# Predictions of a model fitted to DFT for materials that may not exist

VU3 (R3m) | ML-r2SCAN | electron-phonon resistivity at 300 K: 59 μΩ cm
Ag2Be2SnS5 (Pna21) | ML-r2SCAN+rVV10 | shear elastic modulus: 26.8 GPa